According to ML-r2SCAN, the (Ba_In + In_Ba) defect complex in tetragonal barium indium oxide (Ba3In2O6) (I4/mmm, no. 139) (charge: 0) has an antisite pair formation energy (nearby sites) of 2.43 eV.

At the ML-r2SCAN level, monoclinic TiIn2Sn intermetallic (P2/m, no. 10) shows a bulk elastic modulus of 70 GPa.

According to ML-r2SCAN, a film of WZn on HfO2 (remark: a learned potential made the glass; this method failed a lab check) has an effective gate work function φm,eff of 3.84 eV.

At the ML-r2SCAN level, ZnSi3C2N2 (P-4m2) shows a r2SCAN electronic dielectric constant of 5.69.

According to ML-r²SCAN+U, langbeinite-type K2Mn2(SO4)3 has an effective mass (holes) of 31.7 m₀.

According to ML-HSE06 with spin–orbit coupling, the Zn0.5Cd0.5S/Ge heterojunction (substrate: Sn(001)) (remark: this method failed a lab check) has a valence band discontinuity ΔEv (positive if higher in Zn0.5Cd0.5S) of -1.84 eV.

At the ML-r2SCAN level, monoclinic NaSrHfTaO6 (Pc, no. 7) shows an isotope-pure κph at T = 300 K, averaged over directions (BTE, r2SCAN) of 2.80 W m⁻¹ K⁻¹.

At the ML-HSE06 level, ZrPS (Immm) shows an estimated VBM–CBM gap of 0.00 eV.